Estimates, from a fitted model

For each compound: ML-estimated band gap [eV]; ML-estimated Debye temperature [K]; ML-estimated volume modulus [GPa]; ML-estimated thermal conductivity κ [W/(cm K)]
titanium barium oxide (Ti<sub>1.5</sub>Ba<sub>1.5</sub>O<sub>5</sub>) is 3.2 410 119 0.035
KBi(SO<sub>4</sub>)<sub>2</sub> is 4.1 310 38.9 0.015
FeSb<sub>2</sub>S<sub>3.92</sub>Se<sub>0.08</sub> is 0.9 240 36.3 0.013
Tl<sub>2</sub>SeBr<sub>6</sub> is 2.0 120 19.3 0.0047
Fe<sub>2</sub>Ir<sub>3</sub>H<sub>6</sub>O<sub>12</sub> is 1.2 420 142 0.055
Si<sub>0.15</sub>Sn<sub>0.85</sub>Se<sub>2</sub> is 1.4 170 25.0 0.018
ErH0.94Li0.06SO5 is 6.9 400 78 0.019
BiCuSe<sub>0.8</sub>Fe<sub>0.2</sub>O is 0.73 220 81 0.0079
CdInAsS<sub>0.01</sub>Se<sub>0.99</sub> is 0.8 210 54 0.044
As<sub>2</sub>Te<sub>1.8</sub>S<sub>1.2</sub> is 1.1 200 31.2 0.010
sodium zinc manganese chloride (Na<sub>2</sub>Zn<sub>0.6</sub>Mn<sub>0.4</sub>Cl<sub>4</sub>) is 4.8 250 25.7 0.009
Cs<sub>4</sub>SrGe<sub>3</sub>Se<sub>9</sub> (R3) is 2.2 140 16.1 0.0042
cadmium zinc selenide (Cd<sub>2</sub>ZnSe<sub>3</sub>) is 2.0 210 56 0.033
lanthanum lead manganese oxide (La<sub>0.3</sub>Pb<sub>0.7</sub>MnO<sub>3</sub>) is 1.4 400 140 0.023
potassium silver chloride (K<sub>0.8</sub>Ag<sub>0.2</sub>Cl) is 5.1 210 21.0 0.010
potassium tantalum molybdenum oxide (KTaMoO<sub>6</sub>) is 3.3 330 64 0.020